formula & space group & system & theory & remark & result \\
\hline
Lu$_{5}$Bi$_{4}$Se & Immm & - & ML-DFT-PBEsol & - & B$_{0}$ 66 GPa \\
FeCo6Ni3 & P4/mmm & - & ML-DFT-r2SCAN & - & modulus of rigidity (G) 99 GPa \\
TaSi$_{2}$ (0001) on Cu$_{2}$HgGeS$_{4}$ (001) & - & - & ML-r2SCAN+rVV10 with HSE06 band edges & this method failed a lab check & n-type Schottky barrier height 0.27 eV \\
amorphous Al29Hf28Pb22Fe21 oxide & - & - & ML-DFT-r2SCAN & a learned potential made the glass & total dielectric constant (electronic + ionic) 16.0 \\
GaGeSi$_{2}$N$_{5}$ & P2$_{1}$/c & - & ML-DFT-HSE06 & - & predicted bandgap 4.31 eV \\
ScNi$_{8}$P$_{2}$(20-1) slab & C2/m & - & ML-DFT-r2SCAN & - & specific surface energy 1.95 J/m^2 \\
silicon aluminum titanium oxide glass (Al/(Si+Al+Ti) = 0.21, Ti/(Si+Al+Ti) = 0.06) & - & - & an ML model of a learned potential & - & mass density (ρ) 2.28 g/cm3 \\
NaSr$_{3}$InSbAsTe$_{2}$ & P2$_{1}$/c & - & ML-r2SCAN+rVV10 & - & heat of formation -1.35 eV per atom \\
Tl$_{3}$TaSe$_{4}$ & P6$_{3}$mc & temp. 300 K & ML-r2SCAN+rVV10 & - & lattice contribution to thermal conductivity in the isotopically pure limit 0.320 W/(m K) \\
C26H22N2O10S2 & P-1 & - & ML-r2SCAN+rVV10 & - & predicted bandgap 2.51 eV \\
Pd$_{2}$CuAu$_{4}$ & C2/m & - & ML-DFT-r2SCAN & - & modulus of rigidity (G) 36.0 GPa \\
zirconium silicon tantalum oxide glass (Si/(Zr+Si+Ta) = 0.32, Ta/(Zr+Si+Ta) = 0.08) & - & - & ML-r2SCAN+rVV10 & a learned potential made the glass & elastic modulus 105 GPa \\
SrLaCoSnO$_{6}$ & Pc & neutral O vacancy defect, O-rich limit & ML-r2SCAN+U & - & defect formation energy 3.92 eV \\
CaYSi$_{4}$ & Cmmm & - & ML-DFT-r2SCAN & - & ρ(300 K) 27.9 uOhm cm \\
Ti$_{5}$FeAl$_{3}$(11-20) slab & P6$_{3}$/mcm & - & ML-DFT-r2SCAN & - & electron work function 4.35 eV \\
Zr2ScSbRu2O12 & P42nm & - & ML-DFT-r2SCAN & - & hole mass 4.8 m_0 \\